Machine-learning estimates, not calculations

Formula  Method  Remark  Work of separation [J m⁻²]
Ti2GaN(10-10)/Li(110) interface  surrogate r2SCAN+rVV10  -  1.4
Nb(110)/ScAs(100) interface  surrogate r2SCAN+rVV10  -  2.9
scheelite-type PbWO4(001)–Zn(0001) interface  surrogate r2SCAN+rVV10  this method failed a lab check: a work of adhesion's change between two substrates  0.4
I41/amd TaBO4(110) on R-3m B6O(10-11)  surrogate r2SCAN+rVV10  -  3.2
CuAl2-type W2B(101)–Ca(111) interface  surrogate r2SCAN+rVV10  this method has passed no lab check, and failed one on pairs that react  2.6
MgPSe3(0001)/CdCl2(0001) interface  surrogate r2SCAN+rVV10  -  0.2
NbIr(101)/YNi2(111) interface  surrogate r2SCAN+rVV10  -  3.7
CoSn(0001)/LaZn5(11-21) interface  surrogate r2SCAN+rVV10  -  3.1
V2AlC(0001)/SrSn(001) interface  surrogate r2SCAN+rVV10  -  2.1
PrMg2(111)/Cu3Sn(100) interface  surrogate r2SCAN+rVV10  -  2.1
Fm-3m TiC(100) on Cmcm TaB(001)  surrogate r2SCAN+rVV10  -  3.7
Y5Si3(10-10)/Ti4O5(100) interface  surrogate r2SCAN+rVV10  -  2.4